Li3CoCO7P (#4) was studied in ML-r2SCAN+U, where its predicted direct-gap volume deformation potential aV equals 0.76 eV.